Estimated by a model fitted to DFT

film of cubic NiAl(110) on trigonal SiO₂(101̄0) | surrogate r2SCAN+rVV10 (remark: this method failed a lab check: work of separation) | work of separation 2.3 J/m²
film of monoclinic BaBiO₃(010) on rhombohedral CdCN₂(011̄2) | surrogate r2SCAN+rVV10 | work of separation 1 J/m²
film of fcc Cu(111) on orthorhombic V₂MoO₈(010) | surrogate r2SCAN+rVV10 (remark: this method failed a lab check: work of separation) | work of separation 1.4 J/m²
film of α-Ge₃N₄(101̄0) on tetragonal PrOI(001) | surrogate r2SCAN+rVV10 | work of separation 0.3 J/m²
film of rhombohedral Bi(011̄2) on antifluorite Mg₂Si(110) | surrogate r2SCAN+rVV10 (remark: this method failed a lab check: work of separation) | work of separation 1 J/m²
film of orthorhombic Cu₃Ge(001) on tetragonal Ta₃B₂(111) | surrogate r2SCAN+rVV10 | work of separation 3.9 J/m²
film of rhombohedral RbTbSe₂(0001) on trigonal BiPO₄(101̄0) | surrogate r2SCAN+rVV10 | work of separation 0.4 J/m²
film of tetragonal NbTe₄(100) on zircon-type TbAsO₄(100) | surrogate r2SCAN+rVV10 (remark: this method failed a lab check: work of separation) | work of separation 0.4 J/m²
film of orthorhombic RuB₂(110) on orthorhombic KCuO₂(110) | surrogate r2SCAN+rVV10 (remark: this method failed a lab check: work of separation) | work of separation 1.2 J/m²
film of hexagonal V₂AlC(0001) on B2 VTc(110) | surrogate r2SCAN+rVV10 | work of separation 5.5 J/m²
film of MAX-phase Zr₂InN(0001) on B2 TiRe(110) | surrogate r2SCAN+rVV10 | work of separation 4.7 J/m²
film of L12 VRh₃(111) on hexagonal Be(0001) | surrogate r2SCAN+rVV10 | work of separation 4.6 J/m²
film of cubic RhSi(110) on cubic Co₂MnSi(110) | surrogate r2SCAN+rVV10 | work of separation 3.5 J/m²
C2/c NdB3O6(10-1) on I4/mmm SnF4(001) | surrogate r2SCAN+rVV10 | work of separation 0.4 J/m²
Fm-3m PtSn2(111) on P43212 Cu2S(102) | surrogate r2SCAN+rVV10 (remark: this method failed a lab check: work of separation) | work of separation 0.9 J/m²
film of tetragonal BaTiO₃(110) on antifluorite K₂Te(111) | surrogate r2SCAN+rVV10 | work of separation 0.3 J/m²